# Estimates from a network trained on simulations for known or invented materials

When Y3NiAg2In3 (No. 189) is calculated with ML-r2SCAN, the density of states at the Fermi energy is 0.57 per eV per atom.